Estimates, from a fitted model

Columns: ML-estimated atomic volume Ω [Å^3]; ML-estimated bulk modulus [GPa]; ML-estimated heat conductivity [W/(m K)]
In2AgAu2 = 20.2 84 49.5
PbGa = 25.8 42.1 17.3
FeMoAs2O9 = 13.24 54 2.58
MgBa2F6 = 15.05 62 2.43
Zn2NiH6O6 = 8.12 64 3.15
TeH9O3NC6 = 10.50 13.2 1.79
Rb2RhC2 = 26.0 33.7 2.59
AlMg3 = 21.2 43.6 82
Pr3Li4Sn4 = 23.6 52 12.0
BaLi2CrN3 (Pbca, #61) = 13.53 72 2.59
Rb6ZnS4 (P63mc) = 32.6 22.1 0.93
Ce9Mg2Ag12Sn13 = 24.2 67 1.19
Mn2SiNi = 11.66 166 10.6
Sr3AgSbO6 = 14.90 108 1.31
CeAu0.94Cu0.06In = 24.4 76 4.36
ZnH5C2O4F = 9.40 26.5 1.16